Properties predicted by machine learning for possibly hypothetical materials (not calculations)

| compound | symmetry | functional | remark | result |
|---|---|---|---|---|
| cubic CoZn7 | Fm-3m | ML-r2SCAN meta-GGA | without LO-TO splitting | highest zone-center phonon frequency 221 cm-1 |
| Rb2Al4Si2AgIr8Pd | P-3m1 | ML-r2SCAN meta-GGA | - | bulk modulus 76 GPa |
| WMnPt6 | P4/mmm | ML-r2SCAN meta-GGA | - | bulk modulus 258 GPa |
| HfW2 on a Si (111) substrate | - | ML-r2SCAN with HSE06 band edges | this method failed a lab check | electron barrier 0.3 eV |